Crystal & Symmetry & Case & Method & Remark & (0/+1) charge transition level above the VBM [eV] \\
\hline
Si$_{2}$(CN$_{2}$)N$_{2}$ & Aea2 & iridium on the nitrogen site & ML-r²SCAN with HSE06 band edges & further charges may be stable & 2.04 \\
Ca$_{2}$Pt$_{3}$O$_{8}$ & R-3m & nitrogen on the oxygen site & ML-HSE06 & further charges may be stable & 0.01 \\